Estimated by a model fitted to DFT

In(001) [I4/mmm] on top of Ir₂P(111) [Fm-3m] by ML-estimated r²SCAN+rVV10 -> W_sep 2.51 J/m^2